Machine-learning estimates for known or invented materials

compound; symmetry; system; functional; remark; result
rhombohedral SmSI(0001) covered by orthorhombic K2Se3(110); -; -; ML-r2SCAN+rVV10; this method failed a lab check; work of separation 0.16 J/m²
HgZn2Se3; Cc; interstitial H; ML-r2SCAN+rVV10 with HSE06 band edges; further charges may be stable; transition level above valence band (+1/0) 1.39 eV
interface between Rh2Si and 4H-SiC(000-1); -; -; ML-r2SCAN; -; interface energy 1.36 J/m²
Sc3AlC2(0001) surface; P63/mmc; -; ML-r2SCAN; -; surface energy 1.36 J/m2